Estimates, from a fitted model

For each compound: ML-estimated bulk modulus [GPa]; ML-estimated melting temperature T_m [kelvin]; ML-estimated room-temperature thermal conductivity [W/mK]; ML-estimated enthalpy of formation from the elements [eV/atom]; ML-estimated Debye temperature [K]
Sr2Zn3O15Cl4 39, 806, 1.2, -1.08, 303
Cs3GdGe3O9 52, 1454, 1.6, -2.35, 277
SrLiF3 79, 1239, 3.5, -3.83, 470
EuCdGa7CO15 160, 1591, 2.8, -2.24, 450
Y0.96Yb0.04MnO3 170, 2110, 3.2, -3.03, 508
Sr2Tb2Co4O11 150, 1731, 3.4, -2.38, 436
BO 43, 1035, 64, -2.08, 617
CuMg4Os2H13 62, 1020, 2.5, -0.23, 456
BiPbO2F 53, 1071, 1.0, -1.59, 196
Mn2SiO1.2S2.8 63, 1423, 2.1, -1.41, 351
Co3Sb2 130, 1304, 11, -0.12, 321
Au0.95Hg0.05 160, 1228, 130, 0.03, 159
HfAg3 (space group Pm-3m) 110, 1422, 45, -0.07, 240
MnTlF4 36, 832, 1.1, -2.50, 212
SrPd3S4 100, 1426, 2.6, -0.89, 281
iron monohydride 170, 1158, 29, -0.01, 612